Estimated by a model fitted to DFT

estimated HSE06 predicts that mobile interstitial B [+3] in GeO2 (rutile) has a migration energy of 0.97 eV.
ML-r2SCAN predicts that Hf_Ti–V_Ti pair in Ti (P63/mmc) (hcp) has a kinetic barrier to long-range diffusion of 0.66 eV.
estimated HSE06 predicts that the 0 state of diffusing Fe interstitials in polar orthorhombic HfO2 has an activation energy for migration of 1.6 eV.
ML-estimated r2SCAN gives Pd_int(+1) in Ga2O3 (β-phase) an activation energy for migration of 0.28 eV.
ML-predicted r2SCAN gives Hf(i) in the +2 charge state in diamond an activation energy for migration of 2.46 eV.
ML-predicted HSE06 gives Y atom at an interstitial site carrying total charge +3 in wurtzite ZnO a migration barrier of 1.17 eV.
ML-r2SCAN predicts that interstitial Y carrying total charge +3 in monoclinic ZrO2 has a kinetic barrier to long-range diffusion of 2.26 eV.
surrogate r2SCAN gives W on Zn moving with a neighbouring V_Zn carrying total charge -2 in ZnTe (F-43m) (zinc-blende) a long-range migration barrier of 1.72 eV.
ML-estimated r2SCAN gives Sn migration by the interstitial mechanism in SiC (P63mc) (4H, charge +4) a migration barrier of 3.48 eV.
ML-estimated r2SCAN gives the -1 state of mobile interstitial Sb in ZrSiO4 (zircon-type) a migration barrier of 0.49 eV.
surrogate r2SCAN predicts that diffusing Ge interstitials, q = 0 in fluorite CaF2 has an energy barrier for diffusion (excluding formation) of 0.76 eV.
ML-r2SCAN predicts that I_i^-1 in GaAs (zinc-blende) has a migration barrier of 0.96 eV.